Machine-learning estimates for materials that may not exist (not first-principles results).

compound  theory  dens. [g/cc]
amorphous Si–Sc–O (28.5 at.% Si, 5.8 at.% Sc and 65.7 at.% O)  an ML model of a learned potential  2.35